# ML estimates for known or invented materials

- amorphous gallium-antimony-selenium-sulfur (40 at.% Ga, 8 at.% Sb, 28 at.% Se and 24 at.% S): ML-r²SCAN+D3 (remark: a learned potential made the glass) estimated Eg (without band tails) 1.93 eV
- amorphous gallium-germanium-selenium-sulfur (5 at.% Ga, 11 at.% Ge, 56 at.% Se and 28 at.% S): ML-HSE06 hybrid DFT (remark: a learned potential made the glass) estimated Eg (without band tails) 2.32 eV
- amorphous Ga30.7Ti10.8O40.4N18.1: ML-r2SCAN meta-GGA (remark: a learned potential made the glass) estimated electronic band gap taking tail states into account 2.42 eV
- amorphous antimony-tellurium-selenium (30 at.% Sb, 51 at.% Te and 19 at.% Se): ML-HSE06 hybrid DFT (remark: a learned potential made the glass) estimated Eg (without band tails) 1.23 eV
- amorphous gallium-silicon-tellurium-sulfur (11 at.% Ga, 22 at.% Si, 10 at.% Te and 57 at.% S): ML-r²SCAN+D3 (remark: a learned potential made the glass) estimated Eg (without band tails) 2.03 eV
- amorphous Si31.6Sc6O42.4N19.9: ML-r2SCAN meta-GGA (remark: a learned potential made the glass) estimated electronic band gap taking tail states into account 3.21 eV
- amorphous (Al0.57Y0.22Sc0.21)2O3: ML-HSE06 hybrid DFT (remark: a learned potential made the glass) estimated electronic band gap taking tail states into account 5.30 eV
- amorphous gallium-antimony-selenium-sulfur (46 at.% Ga, 5 at.% Sb, 42 at.% Se and 7 at.% S): ML-r²SCAN+D3 (remark: a learned potential made the glass) estimated Eg (without band tails) 1.88 eV